Estimated by a model fitted to DFT

1. YCu5 (10-10)/GdNbO4 (110) stack: ML-r2SCAN+rVV10 (remark: this method failed a lab check: work of separation) work of interfacial separation 1.48 J/m2
2. P63/mmc Pt2B(0001) on Fm-3m K2SiF6(111): ML-r2SCAN+rVV10 (remark: this method failed a lab check: work of separation) work of interfacial separation 0.34 J/m2
3. P6/mmm NbAu2(11-20) on Fd-3m C(100): ML-r2SCAN+rVV10 (remark: this method failed a lab check: work of separation) work of interfacial separation 3.29 J/m2
4. TaNi2 (112)/BiTi8O7 (010) stack: ML-r2SCAN+rVV10 work of interfacial separation 2.78 J/m2